Output of a DFT surrogate for known or invented materials (not first-principles results).

We ran ML-r2SCAN on MgZnSn (Pnma) and found that its ε2^inter(3 eV) is 23.0.